These calculated values have been blurred a little, so none is exact

Calculations on the interstitial C atom with charge +4 in LaAlO3 (space group R-3c) (rhombohedral) with approximate r2SCAN yield a migration barrier (within the (0 0 1) plane) of 1.82 eV. With approximate r2SCAN, we obtain for Be interstitial carrying total charge +2 in fluorite CaF2 a migration barrier (in all three dimensions) of 0.48 eV.